These calculated values have been blurred a little, so none is exact

[approximate HSE06] tetragonal SrTiO3 [I4/mcm], Na on the Sr site paired with Na on the Sr site (remark: sensitive to the host's soft mode; the perfect host can distort, which the reference lacks; the host may rearrange around Na_Sr–Na_Sr(0)): binding energy (positive if they attract) (Fermi level at the host's own trapped hole's level) = 0.69 eV
[approximate HSE06] hexagonal La2O3 [P-3m1], Al on the La site paired with an O self-interstitial (remark: the host may rearrange around Al_La–O_i(+2); the host may rearrange around O_i(+2)): binding energy (positive if they attract) (Al_La(0) + O_i(+2) → Al_La–O_i(+2)) = 0.26 eV
[approximate HSE06] monoclinic InGaZnO4 [P2/m], F on the O site paired with Hf on the In site, alloy in an ordered configuration: binding energy (positive if they attract) (Fermi level at mid-gap) = -0.29 eV
[approximate HSE06] β-Ga2O3 [C2/m], Ca on the Ga site paired with Li on the Ga site: binding energy (positive if they attract) (Ca_Ga(-1) + Li_Ga(-2) → Ca_Ga–Li_Ga(-3)) = -0.93 eV
[approximate HSE06] zinc-blende SiGe [F-43m], Sb on Si's site next to Sb on Si's site, an ordered alloy: binding energy (positive if they attract) (between neutral defects) = -0.29 eV
[approximate HSE06] bixbyite In2O3 [Ia-3], Al on In's site next to Zr on In's site: binding energy (positive if they attract) (between neutral defects) = -0.4 eV
[approximate HSE06] zinc-blende GaAs [F-43m], Cu on Ga's site next to Mg on Ga's site: binding energy (positive if they attract) (Cu_Ga(0) + Mg_Ga(-1) → Cu_Ga–Mg_Ga(-1)) = 0.16 eV
[approximate HSE06] hexagonal GeO2, Al on the Ge site paired with N on the O site: binding energy (positive if they attract) (Al_Ge(-1) + N_O(-1) → Al_Ge–N_O(-2)) = -1.21 eV
[approximate HSE06] wurtzite GaN [P63mc], O on N's site next to a vacancy of N: binding energy (positive if they attract) (O_N(+1) + v_N(+1) → O_N–v_N(+2)) = -0.31 eV
[approximate HSE06] molybdenite (MoS2) [P6_3/mmc], C on the S site paired with Se on the S site: binding energy (positive if they attract) (between neutral defects) = 0.08 eV
[approximate HSE06] wurtzite AlN, Ca on the Al site paired with Mg on the Al site: binding energy (positive if they attract) (Ca_Al(0) + Mg_Al(0) → Ca_Al–Mg_Al(0)) = 1.21 eV
[approximate HSE06] monoclinic ordered Hf0.5Zr0.5O2 [Pc], F on the O site paired with La on the Hf site, alloy in an ordered configuration: binding energy (positive if they attract) (Fermi level at the conduction band's bottom) = 0.42 eV
[approximate HSE06] 4H-SiC, Si antisite on the C site paired with interstitial H: binding energy (positive if they attract) (Fermi level at the valence band's top) = 0.03 eV
[approximate HSE06] c-Si, substitutional Sn impurity paired with interstitial C: binding energy (positive if they attract) (Sn_Si(0) + C_i(0) → Sn_Si–C_i(0)) = 0.59 eV
[approximate HSE06] rutile SnO2 [P4_2/mnm], In on the Sn site paired with Zn on the Sn site (remark: the host may rearrange around In_Sn–Zn_Sn(0)): binding energy (positive if they attract) (In_Sn(0) + Zn_Sn(0) → In_Sn–Zn_Sn(0)) = 1.73 eV
[approximate HSE06] beta-Si3N4, Ge on the Si site paired with interstitial O: binding energy (positive if they attract) (between neutral defects) = 0.21 eV